Task: estimate the ML-HSE06 result for amorphous Si73Sr27 oxide (remark: a learned potential made the glass).
Answer: estimated E_gap (incl. tail states) 5.4 eV